Machine-learning estimates, not calculations

- LuMg(100) on top of V3Sn(100): ML-predicted r²SCAN+rVV10 work of separation 3.2 J/m²
- PtSe2(0001) on top of Tm(0001): ML-predicted r²SCAN+rVV10 work of separation 2.9 J/m²
- TiH2(112) on top of cubic LaAlO3(110): ML-predicted r²SCAN+rVV10 (remark: this method failed a lab check: work of separation) work of separation 1.9 J/m²
- LuN(100) on top of PbBr2(100): ML-predicted r²SCAN+rVV10 work of separation 0.5 J/m²
- VRh3(100) on top of ScB2(0001): ML-predicted r²SCAN+rVV10 work of separation 6.2 J/m²
- CaIn2P2(10-10) on top of CaI2(0001): ML-predicted r²SCAN+rVV10 work of separation 0.2 J/m²
- Mo5Si3(100) on top of BaCl2(100): ML-predicted r²SCAN+rVV10 (remark: this method failed a lab check: work of separation) work of separation 1 J/m²
- YPt2(111) on top of MgAu(100): ML-predicted r²SCAN+rVV10 work of separation 2.9 J/m²
- monoclinic HfO2(10-1) on top of CuInS2(101): ML-predicted r²SCAN+rVV10 work of separation 1.2 J/m²
- ScRh3(110) on top of cubic GeTe(100): ML-predicted r²SCAN+rVV10 (remark: this method failed a lab check: work of separation) work of separation 3.3 J/m²
- FeGa3(111) on top of Bi2Te3(0001): ML-predicted r²SCAN+rVV10 work of separation 0.8 J/m²
- Ni3Sn4(001) on top of Al(111): ML-predicted r²SCAN+rVV10 work of separation 1.9 J/m²
- CoAsS(010) on top of LaCuOS(001): ML-predicted r²SCAN+rVV10 work of separation 1.2 J/m²
- PaAs2(001) on top of PtSn(10-10): ML-predicted r²SCAN+rVV10 work of separation 1.1 J/m²
- V(110) on top of NaI(100): ML-predicted r²SCAN+rVV10 (remark: this method failed a lab check: work of separation) work of separation 0.6 J/m²
- HoTl(100) on top of Si2N2O(100): ML-predicted r²SCAN+rVV10 (remark: this method failed a lab check: work of separation) work of separation 3.8 J/m²
- CaAg(010) on top of LiTl(100): ML-predicted r²SCAN+rVV10 work of separation 1.2 J/m²
- Ni2Si(101) on top of PdHg(110): ML-predicted r²SCAN+rVV10 work of separation 2.9 J/m²
- VIr3(110) on top of K3Sb(0001): ML-predicted r²SCAN+rVV10 (remark: this method failed a lab check: work of separation) work of separation 1.6 J/m²
- Bi(0001) on top of BiOF(001): ML-predicted r²SCAN+rVV10 (remark: this method failed a lab check: work of separation) work of separation 0.3 J/m²
- Cmce CoGe2(110) on P212121 BaGeO3(001): ML-predicted r²SCAN+rVV10 (remark: this method failed a lab check: work of separation) work of separation 0.9 J/m²
- P63/mmc Hf(10-11) on I41/a BaWO4(001): ML-predicted r²SCAN+rVV10 (remark: this method failed a lab check: work of separation) work of separation 2 J/m²
- NiSi(011) on top of FeNi3(100): ML-predicted r²SCAN+rVV10 work of separation 3.9 J/m²
- Ti4O5(101) on top of Ti3AlC(100): ML-predicted r²SCAN+rVV10 work of separation 3.4 J/m²